Output of a DFT surrogate for known or invented materials (not calculations)

When amorphous Mg2Nb2O7 on GaN is calculated with ML-r²SCAN with hybrid band edges (remark: a learned potential made the glass; this method failed a lab check), the electron barrier from GaN into Mg<sub>2</sub>Nb<sub>2</sub>O<sub>7</sub> is 1.11 eV.
We ran ML-DFT-HSE06 on C<sub>16</sub>H<sub>13</sub>Cl<sub>4</sub>N (space group P-1) and found that its estimated band-gap energy is 4.04 eV.
We ran ML-DFT-r2SCAN on V3Zr on amorphous ZrO2 with 7 O/nm² between them (remark: a learned potential made the glass) and found that its work per unit area to separate the interface without relaxation is 3.24 J/m2.
We ran ML-HSE06 with spin–orbit coupling on a ZnS<sub>0.5625</sub>Te<sub>0.4375</sub>/Al<sub>0.1875</sub>Ga<sub>0.8125</sub>As heterostructure, strained to ZnTe (001) (remark: this method failed a lab check) and found that its electron barrier from ZnS<sub>0.5625</sub>Te<sub>0.4375</sub> into Al<sub>0.1875</sub>Ga<sub>0.8125</sub>As is -0.53 eV.
When CsH(100) on SiO<sub>2</sub>(001) (I-42d) is calculated with ML-r²SCAN+rVV10 with HSE06 band edges, the hole barrier from CsH into SiO<sub>2</sub> is 5.25 eV.
We ran ML-DFT-r2SCAN on Zn dissolved in Ag at 850 K and found that its free energy of solute segregation to grain boundaries is -0.14 eV.
When monolayer MoS2 on Pt(111) is calculated with ML-r²SCAN+rVV10, the energy per unit area to separate the interface into unrelaxed slabs is 1.22 J/m2.
When the (11-2) surface of AuNb(PO4)2 (space group C2/m) is calculated with ML-DFT-r2SCAN, the ionization potential is 7.05 eV.
When a pair of Ru_Al and Al_Ru antisite defects in TaVRuAl (space group P-3m1) (charge: 0) is calculated with ML-DFT-r2SCAN, the energy cost of swapping two nearby atoms is 1.60 eV.
We ran ML-DFT-r2SCAN on a neutral O vacancy in CrSnO4 (space group I-4m2) (O-rich) and found that its formation energy E<sub>f</sub> is 2.44 eV.
When RbP<sub>2</sub>N<sub>7</sub>O<sub>6</sub> (space group P-1) is calculated with ML-DFT-HSE06, the high-frequency relative permittivity is 2.38.
When a-Al<sub>0.6</sub>Mg<sub>0.4</sub>O<sub>1.3</sub> deposited on 4H-SiC is calculated with ML-r²SCAN with hybrid band edges (remark: a learned potential made the glass; this method failed a lab check), the electron barrier from 4H-SiC into Al<sub>0.6</sub>Mg<sub>0.4</sub>O<sub>1.3</sub> is 0.69 eV.